# Estimates from a network trained on simulations for known or invented materials

ML-r2SCAN+rVV10 run on CsICl2(0001)/Si(100) interface, lattice match 3 (remark: this method failed a lab check) finished: work of separation W_sep = 1.28 J m-2
ML-r2SCAN+rVV10 run on amorphous 82HfO2-12SiO2-6BaO (mol%) (remark: a learned potential made the glass) finished: mass density ρm = 8.30 g/cc
ML-r²SCAN run on InCoBa(101) surface (Pnma, No. 62) finished: WF = 2.17 eV
ML-r2SCAN with HSE06 band edges run on Al2BiS4 (P4/nnc, No. 126), As_S, under the most favorable growth conditions for the defect (remark: further charges may be stable) finished: defect formation enthalpy with the Fermi energy at midgap = 0.90 eV
ML-r2SCAN+rVV10 run on Sn4Ni3K (R-3m, No. 166) finished: bulk modulus B0 = 46.6 GPa
ML-HSE06 + spin-orbit coupling run on Ge/In0.0625Al0.4375Ga0.5As0.8125P0.1875 on In0.25Ga0.75P(001) (remark: this method failed a lab check) finished: barrier height for holes going from Ge to In0.0625Al0.4375Ga0.5As0.8125P0.1875 = 0.94 eV
ML-r2SCAN+rVV10 with HSE06 band edges run on WB(001)/ZnSiN2(100) (remark: this method failed a lab check) finished: Schottky barrier height for electrons = 2.34 eV
ML-r2SCAN+rVV10 run on TaAlO4(001) surface (P21212, No. 18) finished: surface energy = 1.64 J m-2